Surrogate-model predictions for known or invented materials (not first-principles results).

With ML-r²SCAN, we obtain for Ta2V2CrGe5 (P21/m) a bulk modulus K of 139 GPa.

Calculations on SrZnAs2 (I4/mmm) with ML-r2SCAN+rVV10 yield a bulk modulus K of 57 GPa.

Calculations on monoclinic BaCo$_{2}$Al (Cm) with ML-r²SCAN yield a bulk modulus K of 47 GPa.

Calculations on monoclinic LuIn$_{2}$H$_{9}$O$_{9}$ (P2$_{1}$) with ML-r²SCAN yield a bulk modulus K of 83 GPa.

Calculations on trigonal YTi$_{2}$N$_{3}$ (P$\bar{3}$m1) with ML-r²SCAN yield a bulk modulus K of 244 GPa.

With ML-r2SCAN+U, we obtain for triclinic TiTaV$_{2}$O$_{5}$N (P1) a bulk modulus K of 193 GPa.

Calculations on triclinic Sr$_{5}$Te$_{2}$Se$_{2}$O (P1) with ML-r²SCAN yield a bulk modulus K of 39 GPa.

With ML-r²SCAN, we obtain for tetragonal strontium chloride (P4$_{2}$/mnm) a bulk modulus K of 28 GPa.

With ML-r²SCAN, we obtain for rhombohedral La$_{2}$Pt (R$\bar{3}$m) a bulk modulus K of 35 GPa.

Calculations on hexagonal Mg$_{4}$HfN$_{4}$ (P6$_{3}$/mmc) with ML-r²SCAN yield a bulk modulus K of 137 GPa.

Calculations on tetragonal Mg$_{9}$AlGaP$_{8}$ (P4$_{2}$/nmc) with ML-r2SCAN+rVV10 yield a bulk modulus K of 65 GPa.

With ML-r²SCAN, we obtain for triclinic Ba$_{2}$Pd$_{6}$GaP (P$\bar{1}$) a bulk modulus K of 84 GPa.